Surrogate-model predictions

Task: estimate the surrogate r2SCAN+rVV10 result for a film of C15 PrPt₂ (111) on monoclinic La₂SiO₅ (010) (remark: this method failed a lab check: work of separation).
Answer: work of separation 1.58 J/m²

Q: What does surrogate r2SCAN+rVV10 give for a film of hexagonal WC (112̄0) on orthorhombic OsAs₂ (010) (remark: this method failed a lab check: work of separation)?
A: The work of separation is 3.03 J/m².

Task: estimate the surrogate r2SCAN+rVV10 result for a film of cubic ScAl₃ (111) on hexagonal Co (0001).
Answer: work of separation 3.57 J/m²

Q: What does surrogate r2SCAN+rVV10 give for a film of hexagonal Ti₃Se₄ (101̄0) on D8m W₅Si₃ (101)?
A: The work of separation is 2.53 J/m².

Q: What does surrogate r2SCAN+rVV10 give for Fm-3m HoTe(100) on P42/mnm MnO2(100) (remark: this method failed a lab check: work of separation)?
A: The work of separation is 2.39 J/m².

Q: What does surrogate r2SCAN+rVV10 give for a film of cubic Ba₃SnO (100) on cubic ZrRu (111)?
A: The work of separation is 2.44 J/m².

Task: estimate the surrogate r2SCAN+rVV10 result for a film of TaN (112̄0) [P6̄2m] on hexagonal LaZn₅ (0001).
Answer: work of separation 2.3 J/m²

Q: What does surrogate r2SCAN+rVV10 give for P42/mnm IrO2(100) on F-43m CdTe(100) (remark: this method failed a lab check: work of separation)?
A: The work of separation is 1.27 J/m².